Formula  Symmetry  System  Theory  E_vac − E_VBM [eV]
CdSnAsP  I212121, #24  (001) slab, from the bulk band edges  ML-r²SCAN  5.12
BiCuF6  R-3  (0001) surface, from the bulk band edges  ML-r²SCAN  8.41
MgAs2O6  P-31m, #162  (10-12) slab, from the bulk band edges  ML-r2SCAN+U  8.58
HfV2O5  Cmcm  (001) surface, from the bulk band edges  ML-r2SCAN+U  4.55
Rb2YIO6  R-3m  (10-14) surface, from the bulk band edges  ML-r2SCAN+rVV10  5.05
aluminium selenide (Al2Se3)  R-3c, #167  (10-11) slab, from the bulk band edges  ML-HSE06  6.98
RbIrF6  P-1  (01-1) surface, from the bulk band edges  ML-HSE06  8.71
zinc chromate (ZnCrO4)  Cmcm, #63  (112) slab, from the bulk band edges  ML-r²SCAN  8.03
In8Sb2Se3S11  R3m  (11-20) surface, from the bulk band edges  ML-r2SCAN+rVV10  5.41
MgGeTeO6  P312, #149  (0001) slab, from the bulk band edges  ML-HSE06  7.84
GaCu2B3O8  P1  (010) surface, from the bulk band edges  ML-HSE06  8.22
Fe5TeS4  R3m  (0001) surface, from the bulk band edges  ML-HSE06  5.48